Learned estimates of DFT results for real and hypothetical materials (not first-principles results).

crystal & space group & method & density of states at the Fermi level [per eV per atom] \\
\hline
Ca$_{2}$MnFe$_{2}$ & C2/c, no. 15 & ML-r²SCAN & 0.698 \\